Task: estimate the ML-HSE06 result for a vacant P site in Ba$_6$Bi$_2$AsP (space group #14) (remark: further charges may be stable).
Answer: E(0/1+) - E$_{VBM}$ 1.24 eV

Q: What does ML-RPBE give for the (11$\bar{2}$0) surface of intermetallic La$_2$Al$_{10}$Fe$_6$Co (space group #146)?
A: The RPBE-calculated carbon adsorption energy ΔE_C* is 1.73 eV.

Task: estimate the ML-r²SCAN result for intermetallic AlRhZn$_6$ (space group #191).
Answer: formation energy -0.21 eV/atom

Q: What does ML-r²SCAN give for the (10$\bar{2}$) surface of ordered Pd$_2$In$_{2.5}$Ga$_{0.5}$ (space group #2)?
A: The workfunction is 4.31 eV.

Q: What does ML-r²SCAN give for a neutral vacant O site in Ba$_2$FeWO$_8$ (barium iron tungsten oxide) (space group #82) (O-rich limit)?
A: The defect formation energy is 1.55 eV.

Task: estimate the ML-r²SCAN result for V$_5$Si$_3$Mn (space group #193).
Answer: predicted band gap E$_g$ 0.00 eV

Q: What does ML-HSE06+SOC give for the junction between Si$_{1-x}$Ge$_x$ (x = 0.34375) and Zn, pseudomorphic on Si$_{0.25}$Ge$_{0.75}$(001) (remark: this method failed a lab check)?
A: The valence band offset of Si$_{0.65625}$Ge$_{0.34375}$ with respect to Zn is 0.31 eV.

Q: What does ML-r²SCAN give for the (10-12) surface of TmAuSi (space group P63/mmc)?
A: The E$_{surf}$ is 1.21 J m-2.

Q: What does ML-r²SCAN, quasi-harmonic to first order give for Mo$_4$GaAlN$_2$ (molybdenum gallium aluminum nitride) (space group #174)?
A: The mean linear thermal expansion coefficient at 300 K from r2SCAN is 7.5 ppm/°C.

Task: estimate the ML-r²SCAN result for Sn$_{12}$Au$_3$I$_8$Br (space group #69).
Answer: plasma frequency 1.29 eV

Q: What does ML-RPBE give for the (0001) surface of intermetallic Co$_3$PdCu$_2$ (space group #164)?
A: The RPBE-calculated oxygen adsorption energy ΔE_O* is 1.34 eV.

Q: What does ML-r²SCAN+rVV10 give for amorphous Ge6Se48Te46 (remark: a learned potential made the glass)?
A: The gravimetric density is 5.06 g/cm3.

Task: estimate the ML-r²SCAN result for Ca$_4$Sc$_2$NbVO$_{12}$ (space group #14) (remark: without LO-TO splitting).
Answer: highest Γ-point phonon frequency 816 cm-1

Task: estimate the ML-r²SCAN result for Ba$_6$Mg$_3$InGa$_7$As$_{14}$ (space group #11).
Answer: r2SCAN-BTE orientationally averaged lattice thermal conductivity at 300 K in the isotopically pure limit 1.23 W/(m K)

Task: estimate the ML-r²SCAN+rVV10 result for Rb$_2$ThCl$_6$ (rubidium thorium chloride) (space group #114) (remark: without LO-TO splitting).
Answer: highest Γ-point phonon frequency 285 cm-1

Q: What does ML-r²SCAN+D3 give for a-Se$_{81}$Te$_{10}$Ge$_9$ (remark: a learned potential made the glass)?
A: The energy of formation per atom is 0.02 eV/atom.